ML estimates for known or invented materials (not first-principles results)

ML-DFT-r2SCAN run on KBi2Cu3Te5 (space group #63) (remark: without LO-TO splitting) finished: highest zone-center phonon frequency = 173 cm-1
ML-DFT-r2SCAN run on NaTl3Sn2SeS4 (space group #2) (remark: without LO-TO splitting) finished: highest zone-center phonon frequency = 298 cm-1